ML-r2SCAN predicts that HgBiAs (R3m) has a sunlight absorbed by an opaque piece of 49.4 %.

ML-r2SCAN predicts that Y2LaAg (P4/mmm) has a sunlight absorbed by an opaque piece of 38.6 %.

ML-r2SCAN predicts that Sr₃Ru₂Sn₇ (Cmmm, #65) has a sunlight absorbed by an opaque piece of 43.1 %.

ML-r2SCAN gives SrAu₄Al₄ (P4₂/nmc, #137) a sunlight absorbed by an opaque piece of 31.8 %.

ML-r2SCAN predicts that Y₂ONiCu₂Al₃ (Amm2, #38) has a sunlight absorbed by an opaque piece of 43.9 %.

ML-r2SCAN predicts that La₂RhZn (Amm2, #38) has a sunlight absorbed by an opaque piece of 38.8 %.

ML-r2SCAN gives La₂NiSn₂ (C2/m, #12) a sunlight absorbed by an opaque piece of 51.5 %.

ML-r2SCAN gives Ca₂Pd₃Al₄Ge (P4̄m2, #115) a sunlight absorbed by an opaque piece of 30.2 %.

ML-r2SCAN predicts that BaMgFe10Pd14Ru2 (P3m1) has a sunlight absorbed by an opaque piece of 37.9 %.

ML-r2SCAN gives Y₂Ir₂Zn₃Al (Cm, #8) a sunlight absorbed by an opaque piece of 39.1 %.

ML-r²SCAN+U gives CuRu₂V₃O₁₂ (P1̄, #2) a sunlight absorbed by an opaque piece of 73.8 %.

ML-r2SCAN gives YNbB2 (Amm2) a sunlight absorbed by an opaque piece of 50.4 %.

ML-r2SCAN predicts that BaGaRhCu (R3m, #160) has a sunlight absorbed by an opaque piece of 42.0 %.

ML-r2SCAN predicts that Ti4Fe3Rh (R-3m) has a sunlight absorbed by an opaque piece of 43.1 %.

ML-r2SCAN gives SmCo₂Al₂ (I4/mmm, #139) a sunlight absorbed by an opaque piece of 42.0 %.

ML-r2SCAN predicts that SrCeIr2Ga2 (P-3m1) has a sunlight absorbed by an opaque piece of 42.8 %.

ML-r2SCAN predicts that Ag₅Au₂Rh₂ (C2/m, #12) has a sunlight absorbed by an opaque piece of 31.4 %.

ML-r2SCAN predicts that Ca₂ZnIr₂In₃ (Cm, #8) has a sunlight absorbed by an opaque piece of 40.0 %.

ML-r2SCAN predicts that Y2Ga3Sn3 (R-3m) has a sunlight absorbed by an opaque piece of 26.9 %.

ML-r2SCAN predicts that Au3Sn2B2 (C2/m) has a sunlight absorbed by an opaque piece of 31.3 %.

ML-r2SCAN gives NiAl₃In₂ (Cmmm, #65) a sunlight absorbed by an opaque piece of 26.3 %.

ML-r2SCAN predicts that Pt₅SbSn (I4/mcm, #140) has a sunlight absorbed by an opaque piece of 40.5 %.

ML-r2SCAN gives V₆SiIr (Pm3̄, #200) a sunlight absorbed by an opaque piece of 33.9 %.

ML-r2SCAN predicts that Sc₆NiSb₂ (P6̄2m, #189) has a sunlight absorbed by an opaque piece of 52.7 %.

ML-r²SCAN+rVV10 gives La₂TeBi₄ (P4̄m2, #115) a sunlight absorbed by an opaque piece of 43.7 %.

ML-r2SCAN gives TiPtP (P-62m) a sunlight absorbed by an opaque piece of 47.5 %.

ML-r2SCAN predicts that Ca₂Si₂In₃ (C2/m, #12) has a sunlight absorbed by an opaque piece of 38.9 %.

ML-r2SCAN gives Y₃Au₇P₄ (C2/m, #12) a sunlight absorbed by an opaque piece of 49.7 %.

ML-r²SCAN+rVV10 predicts that Ra3SnO (Pm-3m) has a sunlight absorbed by an opaque piece of 60.9 %.

ML-r2SCAN gives Sr₂La₃ZnRu₄ (P4̄m2, #115) a sunlight absorbed by an opaque piece of 43.8 %.

ML-r²SCAN+rVV10 gives ZnInSb2 (I-42d) a sunlight absorbed by an opaque piece of 57.1 %.

ML-r2SCAN gives rhodium monophosphide (P6₃/mmc, #194) a sunlight absorbed by an opaque piece of 45.3 %.